1. francium aluminum sulfide (FrAl5S8) [C2/m]: ML-r2SCAN+rVV10 and r2SCAN electron polaron mass 0.84 m_0
2. Zr3GaSiNi2 [Immm]: ML-r2SCAN real relative permittivity (n² − k²) at 633 nm -0.2